Estimated by a model fitted to DFT

The nearest-neighbour configuration of the Zr vacancy and a single F interstitial in monoclinic ZrO2 (space group P21/c) was studied in surrogate HSE06, where its complex binding energy, v_Zr(0) + F_i(-1) → v_Zr–F_i(-1) equals 1.72 eV.
Si on Ge's site next to interstitial N in diamond-cubic Ge was studied in estimated HSE06, where its pair binding energy (Si_Ge(0) + N_i(-1) → Si_Ge–N_i(-1)) equals 0.54 eV.
Within ML-predicted HSE06, As on N's site next to Cu on Ga's site in wurtzite GaN is found to have a fixed-charge binding energy (q = +2) of 1.89 eV.
The nearest-neighbour pair of Ta substituting for Ga and the Ga_As substitutional defect in zinc-blende GaAs was studied in ML-predicted HSE06, where its binding energy with the Fermi level at the valence band's top equals 0.56 eV.
Within estimated HSE06, the Mo-on-In substitution with Al occupying one In site as its nearest neighbour in bixbyite In2O3 is found to have a binding energy of the complex formed via Al_In(0) + Mo_In(+1) → Al_In–Mo_In(+1) of 0.01 eV.
The complex formed by vanadium in an interstitial position and Ge at the Si position in alpha-quartz silicon dioxide (space group P3_221) was studied in ML-estimated HSE06 hybrid DFT, where its binding energy (positive if they attract) (Ge_Si(0) + vanadium_i(0) → Ge_Si–vanadium_i(0)) equals 1.18 eV.
Within estimated HSE06, an extra, interstitial carbon atom beside sulfur substituting for oxygen in polar orthorhombic HfO2 is found to have a reaction energy gain for S_O(0) + C_i(0) → S_O–C_i(0) of 0.73 eV.
The Mo_Al-Sb_Al complex in wurtzite AlN (space group P63mc) was studied in ML-HSE06, where its binding energy (positive if they attract) (Mo_Al(+1) + Sb_Al(+2) → Mo_Al–Sb_Al(+3)) equals -0.83 eV.
Within ML-predicted HSE06, the Co_i-Co_i complex in silicon is found to have a binding energy with the Fermi level at mid-gap of -0.26 eV.
The Hf_Sn-Ti_Sn complex in alpha-SnO (space group P4/nmm) was studied in estimated HSE06, where its binding energy associated with Hf_Sn(0) + Ti_Sn(0) → Hf_Sn–Ti_Sn(0) equals 0.02 eV.
Within ML-HSE06, the Ge_Hf-Zn_Hf complex in HfZrO4 (space group Pc) (an ordered alloy) is found to have a binding energy, neutral complex from neutral partners of 0.67 eV.
A complex of magnesium replacing a zinc atom and the zinc vacancy in zinc-blende ZnSe was studied in surrogate HSE06, where its neutral complex dissociation energy equals 0.23 eV.
One Ti atom in place of a host Ga atom and the Mo-on-Ga substitution side by side in β-Ga2O3 was studied in surrogate HSE06, where its binding energy for Mo_Ga(0) + Ti_Ga(+1) → Mo_Ga–Ti_Ga(+1) equals 0.06 eV.
Within surrogate HSE06, the V_Mo-Ni_i pair in 2H-MoS2 (space group P63/mmc) is found to have a binding energy (positive if they attract) (between neutral defects) of 2.18 eV.
Ag substituting for Si next to Sc in place of one Si atom in 4H-SiC was studied in estimated HSE06, where its binding energy with the Fermi level at the conduction band's bottom equals -1.18 eV.
Sb on the Mg sublattice adjacent to one Y atom in place of a host Mg atom in MgO (space group Fm-3m) was studied in ML-estimated HSE06, where its binding energy evaluated at the conduction band's bottom equals 1.03 eV.